Machine-learning estimates, not calculations

Crystal	Functional	Remark	Result
Fm-3m SnF3(100) on Pnma YCuS2(100)	ML-estimated r²SCAN+rVV10	-	interface separation energy 0.77 J m⁻²
Hf$_5$Ge$_3$ (10$\bar{1}$0)/Fe (110) stack	ML-estimated r²SCAN+rVV10	-	interface separation energy 4.34 J m⁻²
NiAl (110) on a SrVO$_3$ (110) (cubic perovskite type) substrate	ML-estimated r²SCAN+rVV10	this method has passed no lab check, and failed one on pairs that react	work of interfacial separation per unit area 1.05 J m⁻²
SrCl$_2$ (111)/PbS (110) stack	ML-estimated r²SCAN+rVV10	-	interface separation energy 0.3 J m⁻²
tetragonal GeO$_2$ (100)/BaZrO$_3$ (110) stack	ML-estimated r²SCAN+rVV10	-	interface separation energy 1.68 J m⁻²
AlP (110)/NdAlO$_3$ (10$\bar{1}$4) stack	ML-estimated r²SCAN+rVV10	-	interface separation energy 1.38 J m⁻²
tetragonal ZrO$_2$ (001)/La$_2$SiO$_5$ (100) stack	ML-estimated r²SCAN+rVV10	-	interface separation energy 1.74 J m⁻²
MoP (0001)/NaYS$_2$ (10$\bar{1}$4) stack	ML-estimated r²SCAN+rVV10	this method failed a lab check: work of separation	interface separation energy 1.71 J m⁻²